Machine-learning estimates, not calculations

ML-estimated HSE06 run on monoclinic HfO2, first-neighbour pair formed by substitutional Ag on the Hf site and the C_O substitutional defect (remark: shallow levels aren't counted) finished: transition level above valence band (0/-1) = 3.67 eV